Estimates from a network trained on simulations for materials that may not exist (not first-principles results):

Rh5SiSb [P4/mmm] by ML-r²SCAN -> absorption of a small sphere in water (400 to 700 nm) 12.7 μm²/μm³
TmTa₈Nb₃Ga₂NiW₂ [Cmcm, No. 63] by ML-r²SCAN -> absorption of a small sphere in water (400 to 700 nm) 13.0 μm²/μm³
BaLaIn₂ [P4/mmm, No. 123] by ML-r²SCAN -> absorption of a small sphere in water (400 to 700 nm) 22.7 μm²/μm³
Hf₂Si₈Te₄P₃Se₆ [R-3m, No. 166] by ML-r2SCAN+rVV10 -> absorption of a small sphere in water (400 to 700 nm) 6.32 μm²/μm³
In₂BaMg₉ [R-3m, No. 166] by ML-r²SCAN -> absorption of a small sphere in water (400 to 700 nm) 9.6 μm²/μm³
SrMg₂Al₄Ga₅Cu [R-3m, No. 166] by ML-r²SCAN -> absorption of a small sphere in water (400 to 700 nm) 8.29 μm²/μm³
V₂Pd₈Si [Immm, No. 71] by ML-r²SCAN -> absorption of a small sphere in water (400 to 700 nm) 11.0 μm²/μm³
Hf₆MoSb₂ [P-62m, No. 189] by ML-r²SCAN -> absorption of a small sphere in water (400 to 700 nm) 13.3 μm²/μm³
ScZn₃GaNi [P6/mmm, No. 191] by ML-r²SCAN -> absorption of a small sphere in water (400 to 700 nm) 13.7 μm²/μm³
C2AuAs [P63/mmc] by ML-r²SCAN -> absorption of a small sphere in water (400 to 700 nm) 15.1 μm²/μm³
hexagonal Laves phase GdRu₂ by ML-r²SCAN -> absorption of a small sphere in water (400 to 700 nm) 10.6 μm²/μm³
La₇Ru₂Er₂ [Imm2, No. 44] by ML-r²SCAN -> absorption of a small sphere in water (400 to 700 nm) 15.4 μm²/μm³
Hf₈Ga₂Ge [C2/m, No. 12] by ML-r²SCAN -> absorption of a small sphere in water (400 to 700 nm) 13.9 μm²/μm³
Sc5Te7 [C2/m] by ML-r²SCAN -> absorption of a small sphere in water (400 to 700 nm) 8.00 μm²/μm³
PtIn₃Ga₃Ge₂ [P-62m, No. 189] by ML-r²SCAN -> absorption of a small sphere in water (400 to 700 nm) 7.14 μm²/μm³
TiThRh [Cmcm] by ML-r²SCAN -> absorption of a small sphere in water (400 to 700 nm) 13.9 μm²/μm³
RhCo₂W₅ [I4/mmm, No. 139] by ML-r²SCAN -> absorption of a small sphere in water (400 to 700 nm) 9.8 μm²/μm³
V₅Zn₆ [P-1, No. 2] by ML-r²SCAN -> absorption of a small sphere in water (400 to 700 nm) 10.5 μm²/μm³
Zr2Ru5GeB2 [P4/mbm] by ML-r²SCAN -> absorption of a small sphere in water (400 to 700 nm) 8.09 μm²/μm³
LaScW₂C₃ [Cm, No. 8] by ML-r²SCAN -> absorption of a small sphere in water (400 to 700 nm) 16.2 μm²/μm³
Mn₂Pd₆B [Fm-3m, No. 225] by ML-r²SCAN -> absorption of a small sphere in water (400 to 700 nm) 15.2 μm²/μm³
Cu₁₂Sb₃Ga [P4/mmm, No. 123] by ML-r²SCAN -> absorption of a small sphere in water (400 to 700 nm) 19.6 μm²/μm³
Ag4In5Ga2 [P-1] by ML-r²SCAN -> absorption of a small sphere in water (400 to 700 nm) 7.72 μm²/μm³
NbVNi₂ [P4/mmm, No. 123] by ML-r²SCAN -> absorption of a small sphere in water (400 to 700 nm) 12.9 μm²/μm³